Estimates, from a fitted model

Columns: ML-estimated energy of formation [eV/atom]; ML-estimated volume per atom [Å³/atom]
Mn2USe6 -0.9 23.0
UNd2O6 -3.7 14.46
UNiO4 -2.6 12.05
U0.14Ti2.86O6 -3.3 10.89
ThScCu2Au -0.47 19.53
Eu4K2O10U -3.2 15.51
TiU2S6 -1.7 20.1
NiTh6Sr2N10 -1.6 16.22
Th2TeO5 -3.2 15.93
NpH5 (space group P21/c) -0.30 9.81
Ag12Np3B2O16 -1.5 14.22
UAs3 -0.68 20.4
Sc3Pu -0.13 24.9
CePu5 -0.24 23.4
NpHf -0.08 23.0
Br23PaRb6Te3 -1.2 36.1
HfU2 -0.08 21.6
Ba2SmPaTe6 (space group Fm-3m) -1.6 36.6
UTiO4 -3.5 12.50
Np2S5 -1.5 20.9
ThV5 0.02 17.03
PoAl2Cu -0.16 22.7
CaU3Cu3MoO16 -2.5 13.47
Ni7Al16Th6 -0.64 18.15
Rb2NaPuCl6 (space group Fm-3m) -2.3 31.1
Y2Th3N6 -1.9 16.26
URb2Se4 -1.4 33.4
Fe3Cr6UO15 -2.3 10.47
Cd2ThSi2 -0.36 21.2
CrNpKO6 -2.5 15.68
Co2Th -0.25 16.50